# Learned estimates of DFT results for real and hypothetical materials (not first-principles results)

compound & functional & remark & result \\
\hline
interface of SiGe (78.125% Ge) with SiGe (6.25% Ge), pseudomorphic on Si(001) & ML-HSE06 + SOC & this method failed a lab check & barrier height for holes going from Si0.21875Ge0.78125 to Si0.9375Ge0.0625 0.8 eV \\
Zn in Ni at 500 K & ML-r²SCAN & - & grain boundary segregation free energy -0.2 eV \\
RhGa on a N-terminated diamond(110) substrate & ML-r2SCAN with HSE06 band edges & this method failed a lab check & n-SBH 2.4 eV \\
Si-Al-O-N glass (cation ratio Si:Al = 87:13, N/(N+O) = 0.1) & ML-r²SCAN & a learned potential made the glass & estimated E_gap (incl. tail states) 4.4 eV \\